{"compound": "sodium(100) [Im-3m]/Ag3Sn(001) [Pmmn]", "method": "ML-r²SCAN+rVV10", "contact potential [eV]": -1.7}
{"compound": "Ge27H27NO4", "space_group": "P1", "method": "ML-r²SCAN+rVV10 shifted to the HSE06 gap", "refractive index at long wavelengths": 2.5}
{"compound": "Hf17.3Zr10Si6O66.7 glass", "method": "ML-r²SCAN with HSE06's shift", "remark": "a learned potential made the glass; this method failed a lab check", "refractive index at 633 nm": 2.02}
{"compound": "NaBeInCl4", "space_group": "P21/m", "method": "ML-r²SCAN+rVV10", "distance to the next conduction band [eV]": 0.2}